Machine-learning estimates, not calculations

compound; functional; remark; result
Na(110) on BaO-ended BaTiO3(001) (cubic perovskite structure); ML-predicted r²SCAN+rVV10; this method failed a lab check: a work of adhesion's change between two substrates; work of separation (WoS) 0.35 J/m^2
orthorhombic inverse perovskite Sr3SiO(010) grown on B1 sodium iodide (100); ML-predicted r²SCAN+rVV10; -; work of interfacial separation 0.47 J/m^2
hexagonal Ta2AlC(0001) grown on monoclinic arsenic telluride (201); ML-predicted r²SCAN+rVV10; this method failed a lab check: work of separation; work of interfacial separation 3.15 J/m^2
P-4m2 AlGaAs2(100) [zincblende (110)] on P63/mmc InGaO3(11-20); ML-predicted r²SCAN+rVV10; -; work of interfacial separation 1.66 J/m^2
MAX-phase Zr2InN(0001) grown on tetragonal NbRu(111); ML-predicted r²SCAN+rVV10; -; work of interfacial separation 4.5 J/m^2
AlB2-type ThNi2(10-11) grown on cubic LaPd3(111); ML-predicted r²SCAN+rVV10; -; work of interfacial separation 2.63 J/m^2
Pnma Ni2Ge(100) on C2/c LuNbO4(010); ML-predicted r²SCAN+rVV10; this method failed a lab check: work of separation; work of interfacial separation 0.96 J/m^2
cubic YIr2(100) grown on rhombohedral Ti5Al2C3(0001); ML-predicted r²SCAN+rVV10; -; work of interfacial separation 4.57 J/m^2
rhombohedral antimony(0001) grown on delafossite PtCoO2(0001); ML-predicted r²SCAN+rVV10; -; work of interfacial separation 3.01 J/m^2
B2 TmTl(110) grown on trigonal tin disulfide (0001); ML-predicted r²SCAN+rVV10; this method failed a lab check: work of separation; work of interfacial separation 1.86 J/m^2
trigonal beryllium fluoride (10-10) grown on monoclinic HgCdO2(11-1); ML-predicted r²SCAN+rVV10; -; work of interfacial separation 1.03 J/m^2
trigonal dititanium oxide (01-11) grown on orthorhombic gold(III) oxide (110); ML-predicted r²SCAN+rVV10; this method failed a lab check: work of separation; work of interfacial separation 6.61 J/m^2
tetragonal ditungsten boride (101) grown on rhombohedral diyttrium carbide (0001); ML-predicted r²SCAN+rVV10; -; work of interfacial separation 3.05 J/m^2
cubic niobium nitride (100) grown on cubic Mg3NF3(100); ML-predicted r²SCAN+rVV10; this method failed a lab check: work of separation; work of interfacial separation 0.82 J/m^2
tetragonal TaRu(110) grown on α-Ti3AlC2(0001); ML-predicted r²SCAN+rVV10; -; work of interfacial separation 5 J/m^2
fcc copper(100) grown on trigonal Rb2PtC2(10-10); ML-predicted r²SCAN+rVV10; this method failed a lab check: work of separation; work of interfacial separation 0.52 J/m^2
P6/mmm TaB2(0001) on P6322 SrTa4O11(10-12); ML-predicted r²SCAN+rVV10; this method failed a lab check: work of separation; work of interfacial separation 2.68 J/m^2
Cmce Ga(100) on Fd-3m LiZn(111); ML-predicted r²SCAN+rVV10; -; work of interfacial separation 1.81 J/m^2
tetragonal niobium tetratelluride (100) grown on tetragonal Zr3GeO8(101); ML-predicted r²SCAN+rVV10; this method failed a lab check: work of separation; work of interfacial separation 0.57 J/m^2
cubic V3Sn(111) grown on hexagonal CaIn2P2(0001); ML-predicted r²SCAN+rVV10; this method failed a lab check: work of separation; work of interfacial separation 3.01 J/m^2
cubic perovskite rubidium calcium fluoride (110) grown on tetragonal Cs2HgO2(001); ML-predicted r²SCAN+rVV10; -; work of interfacial separation 0.22 J/m^2
yttrium orthoaluminate (100) (orthorhombic perovskite structure) with a tin(100) overlayer; ML-predicted r²SCAN+rVV10; this method failed a lab check: a work of adhesion's change between two substrates; work of separation (WoS) 0.74 J/m^2
C49 zirconium disilicide (001) grown on tetragonal strontium peroxide (001); ML-predicted r²SCAN+rVV10; this method failed a lab check: work of separation; work of interfacial separation 3.55 J/m^2
Pm-3m VIr3(100) on I4/mmm Bi2O2Se(101); ML-predicted r²SCAN+rVV10; this method failed a lab check: work of separation; work of interfacial separation 2.63 J/m^2
C2/m Pt3Si(11-1) on Pm-3m BaMoO3(100); ML-predicted r²SCAN+rVV10; -; work of interfacial separation 1.78 J/m^2
R-3m Bi3Se4(0001) on I4/mmm TiGa3(001); ML-predicted r²SCAN+rVV10; -; work of interfacial separation 1.75 J/m^2
cubic TiW(110) [bcc (110)] grown on orthorhombic dimolybdenum carbide (101); ML-predicted r²SCAN+rVV10; -; work of interfacial separation 4.93 J/m^2
tetragonal Ti5Si4(100) grown on cuprite cuprous oxide (110); ML-predicted r²SCAN+rVV10; this method failed a lab check: work of separation; work of interfacial separation 3.41 J/m^2
P-3m1 Nd2O3(01-11) on R-3m YOF(01-12); ML-predicted r²SCAN+rVV10; -; work of interfacial separation 1.51 J/m^2
Fd-3m LiGa(111) on P63/mmc WSe2(0001); ML-predicted r²SCAN+rVV10; this method failed a lab check: work of separation; work of interfacial separation 0.46 J/m^2
tetragonal Hf5Te4(110) grown on Cu3Au-type HfIr3(110); ML-predicted r²SCAN+rVV10; -; work of interfacial separation 3.17 J/m^2
P21/c Pt5Se4(001) on Pm-3m CsPbF3(100); ML-predicted r²SCAN+rVV10; this method failed a lab check: work of separation; work of interfacial separation 0.43 J/m^2